Output of a DFT surrogate (not simulated directly)

* CuNpFrGe₃Te₃S₃ (Cmcm): ML-r2SCAN+rVV10 shifted to the HSE06 gap absorption coefficient at 589 nm from direct transitions 15.6 per μm
* Bi₂CaBaK₂ (P4̄m2): ML-r2SCAN+rVV10 effective hole mass along the crystallographic c axis 2.95 m₀
* Sr2LaMg2VB10 (Amm2): ML-r2SCAN reflectance at the local minimum of the reflection spectrum 36.4 %
* IrZn₂CaF₁₀ (Cmce): ML-r2SCAN+U highest LO phonon frequency at Γ 642 cm⁻¹
* RhCr₂AgO₆ (R3): ML-r2SCAN cohesive energy per atom with spin-orbit coupling (SOC) 4.71 eV per atom
* I4/mmm MoSi2(001) on P63/mmc Pt2Si3(10-10): ML-r2SCAN+rVV10 Φ(film) − Φ(substrate) -0.25 eV
* Hf₂N₂Te (P3̄m1): ML-r2SCAN polaron effective mass mp* (holes) 0.48 m₀
* Mg₂Ge₃As₆O₁₉ (P1̄): ML-r2SCAN electron DOS effective mass 1.60 m₀
* Au₆Pd₅Ni (Immm): ML-r2SCAN minimum unscreened plasma frequency 4.38 eV
* Cs3AlBi4S9 (Cc): ML-r2SCAN+rVV10 atomization energy per atom 3.51 eV per atom
* B₃Ir₈PdRh₃Au (P2/m): ML-r2SCAN total solar absorptance of an opaque surface 27.2 %
* C13H6Te12 (P-1): ML-r2SCAN+rVV10 shifted to the HSE06 gap estimated absorption onset energy minus bandgap 0.147 eV